Please note that all values here are machine-learned estimates of the indicated method's results, not actual calculations or measurements. Some random noise has been added.

The ML-r2SCAN result for the segregation energy (best interface site versus semiconductor bulk, negative values favour pile-up) of the amorphous B0.9Hf0.1O1.55/Si(001) heterointerface hosting an extra Mo atom between lattice sites (remark: an idealized interface; a learned potential made the glass) is about -0.2 eV.
The pairwise binding energy for P occupying one O site next to one H atom in an interstitial position in tetragonal SrTiO3 (remark: all defects neutral), according to ML-HSE06, is 3.1 eV.
Here the defect-defect binding energy for Ca substituting for Ge adjacent to F on a host lattice site in germanium (remark: all defects neutral) is given by ML-HSE06 as about 3.4 eV.
For the C-on-Ge substitution placed at the Gd5Si3 (relaxed from COD 1533596)-on-Ge(111) interface (remark: an idealized interface), the interface segregation energy (lowest-energy interface site minus semiconductor bulk site) at the ML-r2SCAN level of theory is about -1.8 eV.
Going by ML-r2SCAN+rVV10, the work of separation (relaxed separated slabs minus the joined interface, per unit area, with the impurity on its preferred side) for the Pd(111)/Hf-ended SrHfO3(101) (orthorhombic perovskite structure) interface with F at a dose of 1.4e15 cm^-2 (remark: this method failed a lab check: a work of adhesion's change between two substrates) should be 1.8 J/m².
With the ML-r2SCAN functional, the interfacial segregation energy for an interstitial Na atom at the boundary between Si(111) and a film of Y5Ge3 (remark: an idealized interface) works out to -0.9 eV.
According to ML-HSE06, the defect-pair binding energy (all species neutral, positive for attraction) for the nearest-neighbour configuration of substitutional Sr on the Si site and a substitutional Fe atom in Si equals 1.78 eV.
The impurity-modified work of separation for Ru(0001) on B-ended ZrB2(0001) (aluminium diboride structure) with Mn at an areal density of 11.5 nm^-2 trapped beneath the film (remark: not checked against measurements), according to ML-r2SCAN, is about 4.3 J/m2.
In the case of a single Zn atom replacing Si at the interface that Si(110) forms with Ni2Ge (remark: an idealized interface), the interface segregation energy from ML-r2SCAN is -1.6 eV.
Checked the ML-r2SCAN relaxed separation work for Fe(110)/BaO-ended cubic perovskite-type BaTiO3(001) with 3.2 H atoms per square nanometre between film and substrate (remark: not checked against measurements) and got about 0.59 J/m².
